Calculated results with some random noise added

HfO2 (Pca21), complex of a C_O substitution and a vacant O site / approximate HSE06 (remark: the host may rearrange around C_O–v_O(+8); C_O–v_O(+8) may not be converged; the host may rearrange around C_O(+6); C_O(+6) may not be converged) / binding energy with the Fermi level at the host's own trapped hole's level -2.29 eV
MoS2 (P63/mmc), vanadium migration by the interstitial mechanism, bulk 2H, charge +2, unpaired electrons: 3 / approximate r2SCAN (remark: r2SCAN's barrier changed by -0.14 eV from the smaller supercell to the larger, so it may not be converged in the cell's size) / 2D migration barrier in the (0 0 1) plane 1.31 eV
4H-SiC, Si at a site normally held by C next to the Sc-on-Si substitution / approximate HSE06 / binding energy with pair and constituents neutral 0.61 eV
wurtzite AlN, empty Al lattice site next to a single Y atom replacing Al / approximate HSE06 (remark: Y_Al–v_Al can rearrange into a lower defect) / position of the 0/-1 level above the VBM 1.46 eV
zinc-blende AlAs (F-43m), single Si atom replacing Al with substitutional Si on the Al site as its nearest neighbour / approximate HSE06 / binding energy for all-neutral constituents 0.36 eV
bulk 2H-WSe2, Cl_Se-V_Se complex / approximate HSE06 / pair binding energy for a Fermi level at mid-gap 0.18 eV
Al2O3, Mn(i) [0], θ-phase, unpaired electrons: 3 / approximate r2SCAN / migration enthalpy (along [0 1 0]) 0.11 eV
rhombohedral YOF, C_int(-2) / approximate r2SCAN (remark: At the highest saddle the closed shell isn't the lowest electronic state) / migration enthalpy (within the (0 0 1) plane) 2.76 eV